Q: What does ML-r2SCAN+U give for cuprous ferrite (R-3m) (remark: without LO-TO splitting)?
A: The maximum zone-center phonon frequency (no LO-TO splitting) is 700 1/cm.

Q: What does ML-r2SCAN give for amorphous Sb60Ge6Te21S13 (remark: a learned potential made the glass)?
A: The static relative permittivity ε_r is 41.6.